Surrogate-model predictions

estimated r2SCAN+rVV10 predicts that SrCuAs(0001) (P63/mmc) covered by TbTe(100) (Fm-3m) (remark: this method failed a lab check: work of separation) has an ideal work of separation of 0.6 J m⁻².
estimated r2SCAN+rVV10 predicts that P63/mmc V2GaC(10-10) on Pm-3m Ti3InN(110) has an ideal work of separation of 3.6 J m⁻².
estimated r2SCAN+rVV10 predicts that Ia-3 Y2O3(110) on Ia-3 Dy2O3(110) has an ideal work of separation of 2.9 J m⁻².
estimated r2SCAN+rVV10 predicts that SrGa4(112) (I4/mmm) covered by Al(100) (Fm-3m) has an ideal work of separation of 1.5 J m⁻².
estimated r2SCAN+rVV10 gives the Pd(111)/rock salt-type LiCl(110) interface (remark: this method failed a lab check: a work of adhesion's change between two substrates) an ideal work of separation of 0.7 J m⁻².
estimated r2SCAN+rVV10 predicts that Li2CN2(101) (I4/mmm) covered by ZnV2O6(001) (C2/m) has an ideal work of separation of 1.1 J m⁻².
estimated r2SCAN+rVV10 predicts that Sr(10-10) (P63/mmc) covered by ScPt(110) (Pm-3m) has an ideal work of separation of 1.4 J m⁻².
estimated r2SCAN+rVV10 predicts that AlInAs2(112) (P-4m2) [zincblende (110)] covered by Bi2O2Se(103) (I4/mmm) has an ideal work of separation of 1.2 J m⁻².
estimated r2SCAN+rVV10 predicts that AgCuS(001) (Cmcm) covered by Sr3GaN3(0001) (P63/m) has an ideal work of separation of 1.8 J m⁻².
estimated r2SCAN+rVV10 predicts that SrSnO3(010) (Pnma) covered by PtGe(001) (Pnma) (remark: this method failed a lab check: work of separation) has an ideal work of separation of 1.6 J m⁻².
estimated r2SCAN+rVV10 gives P6/mmm MgB2(10-11) on P21/m NbSe3(001) an ideal work of separation of 1.2 J m⁻².
estimated r2SCAN+rVV10 gives CoSb3(110) (Im-3) covered by Ag(100) (Fm-3m) (remark: this method failed a lab check: work of separation) an ideal work of separation of 1.6 J m⁻².
estimated r2SCAN+rVV10 gives BaSnO3(110) (Pm-3m) covered by Sr2PdO3(001) (Immm) an ideal work of separation of 0.9 J m⁻².
estimated r2SCAN+rVV10 gives TeO2(101) (P41212) covered by CaO2(001) (I4/mmm) an ideal work of separation of 0.7 J m⁻².
estimated r2SCAN+rVV10 gives Cmcm V2B3(010) on Pm-3m SrTl(100) an ideal work of separation of 2.4 J m⁻².
estimated r2SCAN+rVV10 predicts that Fddd TiGe2(111) on Pnma TiSi(210) has an ideal work of separation of 2.5 J m⁻².
estimated r2SCAN+rVV10 predicts that CrSi2(10-10) (P6222) covered by PbTi3O7(100) (P21/m) has an ideal work of separation of 1.6 J m⁻².
estimated r2SCAN+rVV10 predicts that Gd2BiO2(101) (I4/mmm) covered by Rh(111) (Fm-3m) has an ideal work of separation of 2.3 J m⁻².
estimated r2SCAN+rVV10 predicts that TaB(001) (Cmcm) covered by LaCuO3(10-14) (R-3c) has an ideal work of separation of 4.5 J m⁻².
estimated r2SCAN+rVV10 predicts that W(100) (Im-3m) covered by WSi2(101) (I4/mmm) has an ideal work of separation of 4.9 J m⁻².
estimated r2SCAN+rVV10 gives Er(0001) (P63/mmc) covered by PtGe(001) (Pnma) an ideal work of separation of 3.7 J m⁻².
estimated r2SCAN+rVV10 predicts that Al(001) on SiO2(001) (α-cristobalite structure) (remark: this method failed a lab check: a work of adhesion's change between two substrates) has an ideal work of separation of 1.8 J m⁻².
estimated r2SCAN+rVV10 predicts that Imma BaAg2(011) on F-43m ScNiBi(110) (remark: this method failed a lab check: work of separation) has an ideal work of separation of 1.4 J m⁻².
estimated r2SCAN+rVV10 predicts that P4/mmm FePd(001) on Fm-3m LuS(100) has an ideal work of separation of 2.6 J m⁻².